Compound  Space group  System  Method  Remark  Result
amorphous Ba-S-Ge (31 at.% S and 18 at.% Ge, balance Ba)  -  -  ML-DFT (r2SCAN)  a learned potential made the glass  static dielectric constant ε0 18.1
HfMg₃V₂Pb₂O₁₂  P2₁/c  paired V-on-Pb and Pb-on-V antisites, charge: 0  ML-DFT (r2SCAN)  -  defect formation energy E_form of a closely spaced antisite pair 3.49 eV
ZnY2S4  Fd-3m  interstitial S  ML-hybrid DFT (HSE06)  further charges may be stable  trap level Et − Ev (0/1+) 0.47 eV
ThFe₂BMo₈N₆  Imma  -  ML-DFT-PBEsol  -  E_form -0.64 eV atom⁻¹
AlZn₂Cd₂InAg₂Se₈  P1̄  -  ML-DFT (r2SCAN)  -  static dielectric constant 10.0
PdC₆N₂H₁₈Br₂  C2/m  -  ML-r²SCAN+rVV10  -  E_form -0.24 eV atom⁻¹
cadmium nickel lead fluoride (Cd₂NiPb₃F₁₂)  C2/c  -  ML-DFT (r2SCAN)  -  CBM effective mass 1.90 m0
Mg₂VO₄Br  Pbcm  -  ML-DFT (r2SCAN)  -  E_form -2.65 eV atom⁻¹
NiFeTeO₆ (110)  P4₂nm  -  ML-r²SCAN+U  -  E_vac − E_VBM 7.20 eV
BaCu₆Ge₂S₈  Pbcm  vacancy on the copper sublattice, at the allowed chemical potentials that minimize its formation energy  ML-r²SCAN with HSE06 band edges  further charges may be stable  formation energy for EF in the middle of the band gap -0.06 eV
Fm-3m KBr(100) on F-43m ZnTe(100)  -  -  ML-r²SCAN+rVV10 with HSE06 band edges  -  valence band offset (film relative to the substrate) -2.77 eV
ScOF  P4/nmm  vacancy on the oxygen sublattice  ML-DD-RSH-CAM  further charges may be stable  trap level Et − Ev (0/1+) 5.72 eV